{"compound": "Hg2Be3TeS4", "space_group": "I-4m2", "system": "V_Te center", "method": "ML-DD-RSH-CAM", "remark": "further charges may be stable", "transition level above valence band (0/-1) [eV]": 1.3}
{"compound": "CsRbZnSn", "space_group": "Ama2", "system": "V_Sn center", "method": "ML-HSE06", "remark": "further charges may be stable", "transition level above valence band (0/-1) [eV]": 0.9}
{"compound": "AlHfNbO6", "space_group": "P2_1/c", "system": "F_O center", "method": "ML-r2SCAN with HSE06 band edges", "remark": "further charges may be stable", "transition level above valence band (0/-1) [eV]": 4.4}
{"compound": "SiP", "space_group": "P4_2/m", "system": "V_Si center", "method": "ML-r2SCAN with HSE06 band edges", "remark": "further charges may be stable", "transition level above valence band (0/-1) [eV]": 1.1}
{"compound": "CuBO2", "space_group": "I-42d", "system": "N_O center", "method": "ML-r2SCAN with HSE06 band edges", "remark": "further charges may be stable", "transition level above valence band (0/-1) [eV]": 1.8}
{"compound": "NbS4", "space_group": "C2/c", "system": "P_S center", "method": "ML-r2SCAN+rVV10 with HSE06 band edges", "remark": "further charges may be stable", "transition level above valence band (0/-1) [eV]": 0.7}
{"compound": "Na3Ga7Sb3P5", "space_group": "C2", "system": "P_i center", "method": "ML-r2SCAN with HSE06 band edges", "remark": "further charges may be stable", "transition level above valence band (0/-1) [eV]": 0.5}
{"compound": "ZrMo2O8", "space_group": "C2/m", "system": "Cu_i center", "method": "ML-HSE06", "remark": "further charges may be stable", "transition level above valence band (0/-1) [eV]": 4.1}
{"compound": "YPdSb", "space_group": "F-43m", "system": "N_Sb center", "method": "ML-r2SCAN with HSE06 band edges", "remark": "further charges may be stable", "transition level above valence band (0/-1) [eV]": 0.1}
{"compound": "MgZn2Te3", "space_group": "Cc", "system": "Li_Mg center", "method": "ML-HSE06", "remark": "further charges may be stable", "transition level above valence band (0/-1) [eV]": 0.1}
{"compound": "NaInSeS", "space_group": "Cc", "system": "Na_In center", "method": "ML-HSE06", "remark": "further charges may be stable", "transition level above valence band (0/-1) [eV]": 0.8}
{"compound": "Sr2GaAlSe5", "space_group": "Cmc2_1", "system": "Mg_Ga center", "method": "ML-r2SCAN+rVV10 with HSE06 band edges", "remark": "further charges may be stable", "transition level above valence band (0/-1) [eV]": 0.4}
{"compound": "SrCa6Al5InO16", "space_group": "P2", "system": "Al_In center", "method": "ML-r2SCAN with HSE06 band edges", "remark": "further charges may be stable", "transition level above valence band (0/-1) [eV]": 5.4}
{"compound": "YSbO4", "space_group": "P2/c", "system": "V_Sb center", "method": "ML-r2SCAN with HSE06 band edges", "remark": "further charges may be stable", "transition level above valence band (0/-1) [eV]": 2.2}
{"compound": "CaAlGeN3", "space_group": "Cc", "system": "Ca vacancy", "method": "ML-r2SCAN+rVV10 with HSE06 band edges", "remark": "further charges may be stable", "transition level above valence band (0/-1) [eV]": 0.9}
{"compound": "C32H34Cl4O6W2", "space_group": "R3", "system": "Sb_W center", "method": "ML-r2SCAN with HSE06 band edges", "remark": "further charges may be stable", "transition level above valence band (0/-1) [eV]": 1.9}